compound & space group & system & functional & result \\
\hline
C$_{53}$Hf & #216 & - & ML-HSE & crystallographic density D$_{x}$ 4.0 g/cm^3 \\
LaLi$_{2}$Zn$_{5}$ & #71 & - & ML-r²SCAN & imaginary part of the dielectric function at 633 nm 16 \\
AlInSe$_{5}$Sr$_{2}$ & #36 & (010) facet, from the bulk band edges & ML-HSE & EA 4.4 eV \\
GdFeNi4 & P-6m2 & - & ML-r²SCAN & magnetization 0.51 T \\
IrRu$_{3}$Sc$_{4}$ & #47 & - & ML-r²SCAN & elastic tensor component C$_{13}$ 107 GPa \\
chalcopyrite CuBS$_{2}$ (101)/cubic zirconium oxysulfide (110) interface & - & - & ML-r2SCAN+rVV10 & shortest film–substrate distance 2.0 Å \\
Pd$_{4}$SnTiZn$_{2}$ & #123 & - & ML-r²SCAN & θ$_{D}$ 252 K \\
Ga$_{2}$Hf$_{3}$Si$_{2}$Ti & #156 & - & ML-r²SCAN & ρ$_{0λ}$ along the best axis 16 ×10⁻¹⁶ Ω m² \\
Na14H14B2N2O12Pt & P-1 & - & ML-r2SCAN+rVV10 & hole DOS mass m$_{dh}$ 22 m_0 \\
CaCrLaMnO$_{6}$ & #7 & - & ML-r2SCAN+U & magnon bandwidth 40 meV \\
GaSc$_{2}$Ta & #225 & - & ML-r²SCAN & interband imaginary permittivity ε″ at 0.5 eV 54 \\
C14H18S4O12Co & P-1 & - & ML-r2SCAN+rVV10 shifted to the HSE06 gap & predicted absorption onset energy minus bandgap 0.27 eV \\
EuTe$_{4}$Y$_{2}$ & #10 & - & ML-r²SCAN & cohesive energy including spin-orbit coupling 4.4 eV/atom \\
LiO$_{12}$Sr$_{3}$VW$_{3}$ & #35 & - & ML-r2SCAN+U shifted to the HSE06 gap & RI (long-wavelength limit) 2.7 \\
CPrRh$_{2}$Si$_{2}$ & #139 & - & ML-r²SCAN & dip reflectance 40 % \\
P63/mcm Y5Si3(10-10) on P21/c Pb2O3(10-1) & - & - & ML-r2SCAN+rVV10 & shortest film–substrate distance 2.0 Å \\